## CdS (000-1) with a Ti₂Ga overlayer
ML-r2SCAN with HSE06 band edges results
remark: this method failed a lab check
φBn: 0.34 eV

## Pb (111) bonded to orthorhombic perovskite-structured YAlO₃ (001)
ML-r2SCAN+rVV10 results
remark: this method failed a lab check
interfacial work of separation: 0.57 J/m^2

## amorphous silicon aluminum barium oxide (Si₀.₆₅Al₀.₂₁Ba₀.₁₄O₁.₇₅₅)
ML-r2SCAN+rVV10 results
remark: a learned potential made the glass
formation energy per atom: -3.10 eV atom⁻¹

## MgLi2V4O12 (P4/nbm), neutral Mg vacancy, Mg-rich
ML-DFT-r2SCAN results
formation energy E_f: 9.97 eV